In the case of MgVSe3, the room-temperature ML-estimated room-temperature thermal conductivity is 0.94 W m⁻¹ K⁻¹. In the case of Ta0.4W0.6, the room-temperature ML-estimated elastic stiffness constant C11 is 371 GPa. In the case of Cs7Ho4Br18Cl, the room-temperature ML-estimated ε_∞ is 2.68. In the case of NaPSe2, the room-temperature ML-estimated band gap is 2.1 eV.